Ge–Si–As–Te glass (17 at.% Ge, 8 at.% Si, 45 at.% As and 30 at.% Te) | ML-r2SCAN+D3 (remark: a learned potential made the glass) | formation energy 0.1 eV/atom
Ge–Si–Te–Se glass (21 at.% Ge, 21 at.% Si, 32 at.% Te and 26 at.% Se) | ML-r2SCAN+D3 (remark: a learned potential made the glass) | formation energy -0.1 eV/atom
Si-Ta-Al-O-N glass (cation ratio Si:Ta:Al = 86:11:3, N/(N+O) = 0.17) | ML-DFT (r2SCAN) (remark: a learned potential made the glass) | formation energy -2.5 eV/atom
amorphous Si28As39Ge18Se15 | ML-r2SCAN+D3 (remark: a learned potential made the glass) | formation energy -0.1 eV/atom
amorphous Ge20As9S71 | ML-r2SCAN+D3 (remark: a learned potential made the glass) | formation energy -0.2 eV/atom
amorphous Y71As29 oxynitride with 13% N | ML-DFT (r2SCAN) (remark: a learned potential made the glass) | formation energy -3.0 eV/atom
Si-Y-O-N glass (cation ratio Si:Y = 92:8, N/(N+O) = 0.28) | ML-DFT (r2SCAN) (remark: a learned potential made the glass) | formation energy -2.4 eV/atom
Al-Si-Sc-O-N glass (cation ratio Al:Si:Sc = 44:37:19, N/(N+O) = 0.3) | ML-DFT (r2SCAN) (remark: a learned potential made the glass) | formation energy -2.5 eV/atom
GaTaOx glass (Ga:Ta = 89:11) | ML-DFT (r2SCAN) (remark: a learned potential made the glass) | formation energy -2.3 eV/atom
amorphous Ge19Sb22Se59 | ML-r2SCAN+D3 (remark: a learned potential made the glass) | formation energy -0.2 eV/atom
amorphous Ge45Si7Se48 | ML-r2SCAN+D3 (remark: a learned potential made the glass) | formation energy -0.1 eV/atom
amorphous Te27Ge8S65 | ML-r2SCAN+D3 (remark: a learned potential made the glass) | formation energy 0.0 eV/atom